Formula & Symmetry & Functional & Static k value \\
\hline
Fr8Sr8Sn6PoSe23 & Pm & ML-r2SCAN and r2SCAN+rVV10 & 10 \\